However they are worded, all statements below give machine-learned estimates of the named method's results, not calculations or measurements. Some random noise has been added.

The estimated r²SCAN prediction for the minimum segregation energy (interface minus semiconductor interior, at the most favourable site) of the Cu_i defect at the interface that Ge(001) forms with RhSi (remark: an idealized interface) is about -1.6 eV.
The short answer is that the estimated r²SCAN segregation energy per dopant atom for one Bi atom in place of a host Si atom at the interface that Si(001) forms with Nb (remark: an idealized interface) is -0.7 eV.
For Cr(Si)-Hᵢ in diamond cubic elemental silicon, the complex binding energy for neutral pair from neutral constituents (> 0 is attractive) expected from estimated HSE is 2.0 eV.
For reference, the estimated r²SCAN segregation energy per atom (most stable interface position minus a position inside the semiconductor) for interstitial Zr at the junction of Cr3Ga (relaxed from COD 1524415) and Si(001) (remark: an idealized interface) is about -2.3 eV.
At the estimated HSE level, the complex binding energy (positive means attraction) for neutral defects for a vacancy of Ge next to interstitial C in zinc-blende SiGe (F-43m, an ordered alloy) is about 3.5 eV.
For a system consisting of the Hf2Ga3 (relaxed from COD 1522706)/Ge(111) interface with the Nb_i defect (remark: an idealized interface), the estimated r²SCAN interface segregation energy (referenced to the dopant inside the semiconductor, negative if the best interface site attracts it) is -3.2 eV.
